Approximate values: calculated results with some random noise added.

The approximate r2SCAN upper limit of the migration energy for three-dimensional diffusion for Cl migration by the interstitial mechanism in GeO2 (P3121, α-quartz, charge -1) is about 0.4 eV.
Checked the approximate r2SCAN upper limit of the migration energy for three-dimensional diffusion for diffusion of interstitial potassium in hexagonal La2O3 (1+ charge state) and got about 2.51 eV.
The Em in the (1 0 0) plane (upper bound) obtained with approximate r2SCAN for vacancy-mediated tungsten diffusion on the hafnium sublattice in monoclinic HfO2 (2- charge state) (remark: The r2SCAN search in the smaller supercell gave a path whose top lies 0.2 eV above this path's highest saddle in that same cell) is about 3.9 eV.
Approximate r2SCAN | vacancy-mediated yttrium diffusion on the gallium sublattice in β-Ga2O3 (3- charge state) (remark: r2SCAN's barrier changed by +0.34 eV from the smaller supercell to the larger, so it may not be converged in the cell's size; In r2SCAN a form with the empty site further from the guest, or the host further rearranged, lies up to 0.2 eV below the lowest compact form) | Em in the (1 0 0) plane (upper bound) | 3.11 eV
[approximate r2SCAN] The upper limit of the migration energy for three-dimensional diffusion for Ta migration by the vacancy mechanism in ZrO2 (P21/c, monoclinic, on Zr's site, paired with a vacancy of Zr, charge -3) is 4.4 eV.
At the approximate r2SCAN level, the upper limit of the migration energy for three-dimensional diffusion for As migration by the interstitial mechanism in GaN (P63mc, wurtzite, charge +3) is 1.82 eV.
Based on approximate r2SCAN, the upper limit of the migration energy for three-dimensional diffusion for diffusion of interstitial platinum in β-Ga2O3 (neutral charge state) is estimated at 3.2 eV.
The approximate r2SCAN prediction for the upper limit of the migration energy for three-dimensional diffusion of S migration by the vacancy mechanism in ZrO2 (P21/c, monoclinic, on O's site, paired with a vacancy of O, charge 0) (remark: In HSE06, in the smaller cell, the end of a hop relaxed to below the form that HSE06's barrier counts from, so that barrier may be too low by about 0.1 eV) is about 2.5 eV.
Entry for diffusion of interstitial calcium in rhombohedral LaAlO3 (2+ charge state): approximate r2SCAN upper limit of the migration energy for three-dimensional diffusion = 1.5 eV.
For the upper limit of the migration energy for three-dimensional diffusion for vacancy-mediated calcium diffusion on the aluminum sublattice in aluminum nitride AlN (4- charge state) (remark: The guest and the vacancy have formal charges of one sign, so they may repel, and be kept together only by the definition), the approximate r2SCAN value is 3.5 eV.
The approximate r2SCAN prediction for the upper limit of the migration energy for three-dimensional diffusion of diffusion of interstitial argon in rutile TiO2 (neutral charge state) (remark: In r2SCAN a form with the displaced host atom further from the guest, or the host further rearranged, lies up to 0.3 eV below the lowest compact form) is about 1.23 eV.
The approximate r2SCAN prediction for the upper limit of the migration energy for three-dimensional diffusion of diffusion of interstitial palladium in tetragonal SnO (neutral charge state) is about 2.53 eV.
In this work, the upper limit of the migration energy for three-dimensional diffusion for diffusion of interstitial indium in zinc oxide ZnO (3+ charge state) (remark: r2SCAN's barrier changed by +0.34 eV from the smaller supercell to the larger, so it may not be converged in the cell's size) at the approximate r2SCAN level is about 1.5 eV.
Result for diffusion of interstitial silicon in corundum Al2O3 (neutral charge state), approximate r2SCAN level, upper limit of the migration energy for three-dimensional diffusion: 2.08 eV.
For the Em in the (1 0 0) plane (upper bound) for diffusion of interstitial platinum in orthorhombic Si2N2O (neutral charge state), the approximate r2SCAN value is 3.7 eV.
Within approximate r2SCAN, the upper limit of the migration energy for three-dimensional diffusion for diffusion of interstitial bromine in zircon-type HfSiO4 (1- charge state) (remark: In r2SCAN a form with the displaced host atom further from the guest, or the host further rearranged, lies up to 1.1 eV below the lowest compact form) comes to 1.63 eV.
Applied to diffusion of interstitial ruthenium in rutile SnO2 (3+ charge state, unpaired electrons: 1) (remark: r2SCAN's barrier changed by -0.32 eV from the smaller supercell to the larger, so it may not be converged in the cell's size; If the spin changes on the way, to 3 unpaired electrons, the barrier in r2SCAN could be as low as 1.95 eV; If the spin changes on the way, to 3 unpaired electrons, the barrier in HSE06 could be as low as 2.03 eV), approximate r2SCAN gives the upper limit of the migration energy for three-dimensional diffusion as about 2.3 eV.
